Surrogate-model predictions

- Pm-3m HoRh(111) on top of F-43m copper(I) iodide (111)B: estimated r²SCAN+rVV10 (remark: this method failed a lab check: work of separation) separation work 1.62 J m⁻²
- Fm-3m SnF3(110) on top of F-43m indium phosphide (110): estimated r²SCAN+rVV10 separation work 0.42 J m⁻²
- Fm-3m nickel oxide (100) on top of Pna2_1 bismuth indate (110): estimated r²SCAN+rVV10 separation work 0.78 J m⁻²
- I4/mmm Pa(110) on I41/amd ScVO4(101): estimated r²SCAN+rVV10 (remark: this method failed a lab check: work of separation) separation work 2.8 J m⁻²
- P-31m InSiTe3(0001) on top of R-3m thallium(I) oxide (0001): estimated r²SCAN+rVV10 separation work 0.34 J m⁻²
- I4/mmm Ba2ZrS4(001) on top of Pm-3m Ca3BiN(100): estimated r²SCAN+rVV10 separation work 0.96 J m⁻²
- Pm-3m LuMg(111) on top of P6_3/mmc CaIn2P2(0001): estimated r²SCAN+rVV10 (remark: this method failed a lab check: work of separation) separation work 2.7 J m⁻²
- P6_3/mcm Hf5Ge3(10-10) on top of Fm-3m lutetium monosulfide (100): estimated r²SCAN+rVV10 separation work 2.29 J m⁻²
- Pnma BaCu2S2(100) on top of R-3c Al6Ge5(10-11): estimated r²SCAN+rVV10 separation work 1.64 J m⁻²
- P6/mmm tantalum diboride (0001) on top of Cmcm hafnium pentatelluride (010): estimated r²SCAN+rVV10 separation work 1.6 J m⁻²
- P6_422 tantalum disilicide (0001) on top of Fm-3m gold(110): estimated r²SCAN+rVV10 separation work 3.02 J m⁻²
- I-4 Ni3P(101) on I4/mcm Ta2Si(112): estimated r²SCAN+rVV10 separation work 4.2 J m⁻²
- Pm-3m YZn(111) on Pm-3m BaMoO3(111): estimated r²SCAN+rVV10 separation work 2.92 J m⁻²
- P6_3/mcm Ta5N6(0001) on top of P6_3mc beryllium oxide (0001)A: estimated r²SCAN+rVV10 (remark: this method failed a lab check: work of separation) separation work 4.11 J m⁻²
- Fm-3m Co(111) on R-3c Ti2O3(0001): estimated r²SCAN+rVV10 separation work 2.51 J m⁻²
- P4/mmm CoPt(101) on top of I4/mmm titanium trialuminide (001): estimated r²SCAN+rVV10 separation work 4.41 J m⁻²
- Pm-3m VIr3(111) on top of Fm-3m magnesium selenide (100): estimated r²SCAN+rVV10 (remark: this method failed a lab check: work of separation) separation work 1.42 J m⁻²
- Fm-3m thorium monoselenide (100) on top of P6_3/mmc molybdenum diselenide (0001): estimated r²SCAN+rVV10 (remark: this method failed a lab check: work of separation) separation work 0.51 J m⁻²
- P2/c GdTaO4(001) on Fm-3m CaO(100): estimated r²SCAN+rVV10 separation work 1.01 J m⁻²
- Ga(010) on Zr-ended Zr2SnC(0001) (211 MAX structure): estimated r²SCAN+rVV10 (remark: this method has passed no lab check, and failed one on pairs that react) ideal work of separation (W_sep) 3.56 J m⁻²
- Cu(001) on CaSnO3(001) (orthorhombic perovskite structure): estimated r²SCAN+rVV10 (remark: this method failed a lab check: a work of adhesion's change between two substrates) ideal work of separation (W_sep) 1.52 J m⁻²
- P4/mbm Nb3Si2(100) on top of Pnma Pt2Ge3(201): estimated r²SCAN+rVV10 separation work 3.28 J m⁻²
- P4_2/mnm iridium oxide (101) on top of Cmcm yttrium monosilicide (001): estimated r²SCAN+rVV10 separation work 3.43 J m⁻²
- I4/mmm protactinium(101) on top of P4/nmm thorium oxysulfide (001): estimated r²SCAN+rVV10 (remark: this method failed a lab check: work of separation) separation work 1.9 J m⁻²